These calculated values have been blurred a little, so none is exact

1. cubic BN, silicon on the boron site next to a V_B vacancy: approximate HSE06 (remark: v_B(-3) may not be converged) fixed-charge binding energy (q = -2) 2.55 eV
2. zircon, ZrSiO4, N atom occupying an O site next to a P atom occupying a Si site: approximate HSE06 neutral complex dissociation energy 4.21 eV